Surrogate-model predictions

According to ML-estimated r2SCAN+rVV10, Fd-3m LiGa(110) on Pnma LaYO3(001) (remark: this method failed a lab check: work of separation) has a work of separation of 1.51 J/m².